Rough figures, taken from calculations and perturbed at random

With approximate r2SCAN, we obtain for migration of the $\mathrm{Zr_{Ti}}$–$\mathrm{V_{Ti}}$ pair in TiO$_2$ (space group P4$_2$/mnm) (rutile, net charge -4) a migration energy barrier along the [0 0 1] direction of 2.69 eV.
With approximate r2SCAN, we obtain for $\mathrm{Au_{i}}$ diffusion in GaInAs$_2$ (space group P$\bar{4}$m2) (ordered zinc-blende, singly positive) a migration energy for two-dimensional diffusion in the (0 0 1) plane of 0.94 eV.
Calculations on the La-vacancy pair ($\mathrm{La_{Hf}}$–$\mathrm{V_{O}}$) in ZrHfO$_4$ (space group Pc) (an ordered alloy) with approximate HSE06 yield a binding energy of the complex for neutral pair from neutral constituents (energy cost of separating the pair) of 4.02 eV.
Calculations on the C-vacancy pair ($\mathrm{C_{Ge}}$–$\mathrm{V_{Ge}}$) in Ge-I with approximate HSE06 yield a (0/1−) charge transition level above the VBM of 0.42 eV.
Calculations on the Li-S pair ($\mathrm{Li_{Ga}}$–$\mathrm{S_{N}}$) in wurtzite GaN with approximate HSE06 yield a binding energy of the complex for Fermi level at the valence band maximum (energy cost of separating the pair) of 1.23 eV.
Calculations on the C-P pair ($\mathrm{C_{S}}$–$\mathrm{P_{S}}$) in 2H-MoS$_2$ with approximate HSE06 (remark: C_S–P_S(-2) has its parts in two layers) yield a binding energy of the complex for $\mathrm{C_{S}}^{1-}$ + $\mathrm{P_{S}}^{1-}$ ⇌ ($\mathrm{C_{S}}$-$\mathrm{P_{S}}$)$^{2-}$ (energy cost of separating the pair) of -0.16 eV.
With approximate HSE06, we obtain for Ta migration by the interstitial mechanism in HfO2 (space group Pca21) (polar orthorhombic, charge +5) a migration energy barrier along the [0 0 1] direction of 2.35 eV.
Calculations on the C-vacancy pair ($\mathrm{C_{Al}}$–$\mathrm{V_{Al}}$) in sapphire (Al$_2$O$_3$) with approximate HSE06 (remark: v_Al can rearrange into a lower defect) yield a binding energy of the complex for $\mathrm{C_{Al}}^{1+}$ + $\mathrm{V_{Al}}^{3-}$ ⇌ ($\mathrm{C_{Al}}$-$\mathrm{V_{Al}}$)$^{2-}$ (energy cost of separating the pair) of 1.91 eV.
Calculations on $\mathrm{Ge_{i}}$ diffusion in YF$_3$ (space group Pnma) (orthorhombic, net charge 0) with approximate HSE06 yield a migration energy barrier along the [0 1 0] direction of 0.4 eV.
With approximate HSE06, we obtain for the Au-O pair ($\mathrm{Au_{Si}}$–$\mathrm{O_{i}}$) in diamond cubic Si a binding energy of the complex for neutral pair from neutral constituents (energy cost of separating the pair) of 0.65 eV.
Calculations on the La-vacancy pair ($\mathrm{La_{Hf}}$–$\mathrm{V_{O}}$) in HfSiO$_4$ (space group I4$_1$/amd) with approximate HSE06 yield a binding energy of the complex for $\mathrm{La_{Hf}}^{1-}$ + $\mathrm{V_{O}}^{2-}$ ⇌ ($\mathrm{La_{Hf}}$-$\mathrm{V_{O}}$)$^{3-}$ (energy cost of separating the pair) of -0.57 eV.
Calculations on the P-vacancy pair ($\mathrm{P_{Te}}$–$\mathrm{V_{Te}}$) in zinc-blende ZnTe with approximate HSE06 (remark: P_Te–v_Te can rearrange into a lower defect; v_Te can rearrange into a lower defect) yield a binding energy of the complex for $\mathrm{P_{Te}}^{1-}$ + $\mathrm{V_{Te}}^{2+}$ ⇌ ($\mathrm{P_{Te}}$-$\mathrm{V_{Te}}$)$^{1+}$ (energy cost of separating the pair) of 0.75 eV.